* CuZn(110)/Si-terminated lanthanum oxyorthosilicate (010) (X1 oxyorthosilicate structure): ML-r²SCAN+rVV10 with HSE06 band edges Φ_Bn 2.31 eV